# ML estimates for real and hypothetical materials (not calculations)

Within an ML model of a dielectric-dependent hybrid+SOC, the β-Al₀.₇₅In₀.₅Ga₀.₇₅O₃/β-Al₀.₅Ga₁.₅O₃ heterojunction on a (010) β-Al₀.₇₅Ga₁.₂₅O₃ substrate (remark: this method failed a lab check) is found to have a valence band offset of the first layer with respect to the second layer of 0.04 eV.

Within ML-r²SCAN+rVV10, fcc Cu (100)/hexagonal NiSb (101̄1) (remark: this method failed a lab check) is found to have an ideal work of separation (W_sep) of 2.69 J/m^2.

PdIn3Sn (C2/m) was studied in ML-r2SCAN, where its bulk modulus equals 60 GPa.

Within ML-r2SCAN, the (10-17) surface of Zr2SbS (R-3m) is found to have an electron work function of 3.84 eV.

crystalline W₃Al on a HfO₂ substrate, with 2 O/nm² at the interface was studied in ML-r2SCAN (remark: a learned potential made the glass), where its ideal work of separation with unrelaxed surfaces equals 3.11 J/m^2.

A neutral antimony monovacancy in cubic ScPd₂Sb (Fm3̄m) (antimony-rich environment) was studied in ML-r2SCAN, where its defect formation energy equals 1.65 eV.

a Zr₅Ge₃/O-terminated diamond (110) Schottky junction was studied in ML-r2SCAN, where its specific interfacial energy equals -3.42 J/m^2.

Within ML-r2SCAN, ZnGa10Al2Te2Se13 (Cm) is found to have an ε_elec from r2SCAN of 6.87.